Estimates for ideal, clean interfaces

1. Mo(110) on Mg-ended MgB2(0001) (aluminium diboride structure): estimated r²SCAN+rVV10 (remark: this method has passed no lab check, and failed one on pairs that react) work of interfacial separation per unit area 3.13 J/m²
2. hexagonal NbSi₂ (101̄0) on cubic CsPbBr₃ (110): estimated r²SCAN+rVV10 (remark: this method failed a lab check: work of separation) interface separation energy 1.06 J/m²
3. orthorhombic Y₃TaO₇ (010) on cubic GaP (100): estimated r²SCAN+rVV10 interface separation energy 1.01 J/m²
4. cubic Nb₃Al₂C (110) on tetragonal Pt₂Si (101): estimated r²SCAN+rVV10 interface separation energy 3.46 J/m²
5. cubic RuS₂ (100) on tetragonal KN₃ (112): estimated r²SCAN+rVV10 interface separation energy 0.63 J/m²
6. hexagonal Y₅Ge₃ (0001) on orthorhombic TiGe₂ (001): estimated r²SCAN+rVV10 interface separation energy 2.47 J/m²
7. orthorhombic K₂Se₃ (110) on cubic PbS (111): estimated r²SCAN+rVV10 interface separation energy 0.53 J/m²
8. Pm-3m YPt3(100) on Pm-3m BaZrO3(110): estimated r²SCAN+rVV10 (remark: this method failed a lab check: work of separation) interface separation energy 1.45 J/m²
9. Ir (111) on top of TiO₂ (001) (anatase structure): estimated r²SCAN+rVV10 (remark: this method failed a lab check: a work of adhesion's change between two substrates) work of interfacial separation per unit area 1.34 J/m²
10. hexagonal La (0001) on B2 NdZn (111): estimated r²SCAN+rVV10 interface separation energy 2.07 J/m²
11. body-centered cubic Mo (111) on cubic SnTe (100): estimated r²SCAN+rVV10 (remark: this method failed a lab check: work of separation) interface separation energy 2.75 J/m²
12. cubic LaCd (100) on trigonal Sc₂C (011̄1): estimated r²SCAN+rVV10 interface separation energy 1.57 J/m²
13. NiAl(110) on PbWO4(101) (scheelite structure): estimated r²SCAN+rVV10 (remark: this method failed a lab check: a work of adhesion's change between two substrates) work of interfacial separation per unit area 0.7 J/m²
14. orthorhombic Na₃AgO₂ (110) on tetragonal AgGaS₂ (101): estimated r²SCAN+rVV10 interface separation energy 2.01 J/m²
15. cubic LaPb₃ (110) on fcc Cu (111): estimated r²SCAN+rVV10 interface separation energy 1.9 J/m²
16. W5Si3-type V₅Si₃ (101) on tetragonal NbPd₃ (101): estimated r²SCAN+rVV10 interface separation energy 4.5 J/m²
17. Ca(001) on KCl(110) (rock salt structure): estimated r²SCAN+rVV10 (remark: this method failed a lab check: a work of adhesion's change between two substrates) work of interfacial separation per unit area 0.48 J/m²
18. cubic Ti₂C (100) on tetragonal PbTiO₃ (210): estimated r²SCAN+rVV10 (remark: this method failed a lab check: work of separation) interface separation energy 3.48 J/m²
19. inverse perovskite Ti₃InN (110) on NaCl-type TbAs (100): estimated r²SCAN+rVV10 interface separation energy 2.48 J/m²
20. D0a Cu₃Al (021) on InSe (0001) (P6₃/mmc): estimated r²SCAN+rVV10 (remark: this method failed a lab check: work of separation) interface separation energy 0.49 J/m²
21. cubic YH₂ (111) on cubic BeSe (110): estimated r²SCAN+rVV10 (remark: this method failed a lab check: work of separation) interface separation energy 0.76 J/m²
22. cubic CoAl (111) on cubic LaH₂ (111): estimated r²SCAN+rVV10 interface separation energy 3.48 J/m²
23. R-3c InF3(0001) on P21/m HfS3(001): estimated r²SCAN+rVV10 interface separation energy 0.26 J/m²
24. I4/m Hf5Te4(110) on P-43m Cu3VS4(100): estimated r²SCAN+rVV10 (remark: this method failed a lab check: work of separation) interface separation energy 1.09 J/m²
25. hexagonal Zr₅Ge₃ (101̄0) on cubic Rb₂PtCl₆ (110): estimated r²SCAN+rVV10 (remark: this method failed a lab check: work of separation) interface separation energy 2.34 J/m²
26. cubic LaRu₂ (110) on hexagonal TaB₂ (101̄1): estimated r²SCAN+rVV10 interface separation energy 3.77 J/m²
27. rhombohedral CaPtF₆ (011̄2) on trigonal GaPO₄ (101̄0): estimated r²SCAN+rVV10 interface separation energy 0.7 J/m²
28. P42/mnm TaO2(100) on Cmcm TaB(010): estimated r²SCAN+rVV10 interface separation energy 3.12 J/m²
29. orthorhombic PtGe₂ (010) on cubic CsAu (110): estimated r²SCAN+rVV10 (remark: this method failed a lab check: work of separation) interface separation energy 1.04 J/m²
30. Pm-3m HfRu(111) on Pmmn Cu3Al(100): estimated r²SCAN+rVV10 interface separation energy 3.79 J/m²
31. Fm-3m TiN(100) on Im-3 IrAs3(100): estimated r²SCAN+rVV10 (remark: this method failed a lab check: work of separation) interface separation energy 1.07 J/m²
32. orthorhombic SiSe₂ (010) on cubic Si (100): estimated r²SCAN+rVV10 interface separation energy 0.4 J/m²